RbNiAg2Bi3S8 [P2_1/c]
functional: ML-r2SCAN+rVV10
mh: 1.3 m_0

Ca3Ac2Ge3O12 [C2]
functional: ML-r2SCAN, averaged at 300 K, over all directions
mean hole effective mass mh*: 6 m_0